These calculated values have been blurred a little, so none is exact

Task: estimate the approximate HSE result for a F dopant on an O site in α-aluminum(III) oxide.
Answer: ε(-1/+1) − Ev 7.24 eV

Q: What does approximate HSE give for B on Si's site next to C on N's site in β-Si3N4 (space group P63/m)?
A: The complex binding energy (B_Si′ + C_N• → (B_Si-C_N)×, positive if bound) is 1.33 eV.

Task: estimate the approximate r²SCAN result for Si interstitial migration in tin(II) oxide (SnO) (space group P4/nmm, tetragonal) (tetragonal, neutral) (remark: In r2SCAN a form with the displaced host atom further from the guest, or the host further rearranged, lies up to 0.2 eV below the lowest compact form; In r2SCAN, at the lowest form, the triplet lies only +0.07 eV from the closed shell before it relaxes, and no path was calculated in it).
Answer: ΔEm for migration in the (0 0 1) plane 2.67 eV

Task: estimate the approximate HSE result for the K–Zr complex (Kᵢ–Zr_Si) in alpha-quartz silicon(IV) oxide (space group P3₂21, trigonal).
Answer: complex binding energy (neutral defects, positive if bound) 0.69 eV